{"compound": "InAs₀.₀₆₂₅P₀.₉₃₇₅/AlAs₀.₁₂₅Sb₀.₈₇₅, pseudomorphic on InP(001)", "method": "ML-HSE06+SOC", "remark": "this method failed a lab check", "electron barrier from the first layer into the second [eV]": 0.63}
{"compound": "In₀.₉₃₇₅Al₀.₀₆₂₅As₀.₉₃₇₅Sb₀.₀₆₂₅/In₀.₆₂₅Al₀.₃₁₂₅Ga₀.₀₆₂₅As₀.₈₁₂₅Sb₀.₁₈₇₅, pseudomorphic on GaSb(001)", "method": "ML-HSE06+SOC", "remark": "this method failed a lab check", "electron barrier from the first layer into the second [eV]": 0.35}
{"compound": "In₀.₉₃₇₅Al₀.₀₆₂₅P/In₀.₆₂₅Ga₀.₃₇₅As₀.₁₈₇₅P₀.₈₁₂₅, pseudomorphic on In₀.₆₂₅Ga₀.₃₇₅P(001)", "method": "ML-HSE06+SOC", "remark": "this method failed a lab check", "electron barrier from the first layer into the second [eV]": -0.01}
{"compound": "Zn₀.₅₆₂₅Mg₀.₄₃₇₅Te/CdSe₀.₆₈₇₅Te₀.₃₁₂₅, pseudomorphic on AlSb(001)", "method": "ML-HSE06+SOC", "remark": "this method failed a lab check", "electron barrier from the first layer into the second [eV]": -1.34}